| crystal | symmetry | case | theory | result |
|---|---|---|---|---|
| K8AgHgRuCl14 | Cm, #8 | - | ML-r²SCAN+rVV10 | CBM effective mass 14 m_0 |
| MoNi4 on 6H-SiC(000-1) | - | - | ML-r2SCAN | γ_int 1.2 J m⁻² |
| Zn16S15 | I-43m | - | ML-HSE06 | high-frequency relative permittivity 5.3 |
| Rb4Cd3Ti2O9 | C2/m, #12 | - | ML-r2SCAN | bulk modulus 46 GPa |
| Pd3Ru2 | P21/m | (001) surface | ML-r2SCAN | γ_surf 1.5 J m⁻² |
| Ba4RhAu2 | C2/m, #12 | - | ML-r²SCAN, quasi-harmonic to first order | average linear CTE at 300 K (r2SCAN) 17 10⁻⁶/K |
| Au2Hf2O7 | Fd-3m, #227 | - | ML-r²SCAN+rVV10 | rigidity modulus 91 GPa |
| BaNa3Te4 | Im-3m, #229 | - | ML-r2SCAN | plasma frequency ω_p 3.9 eV |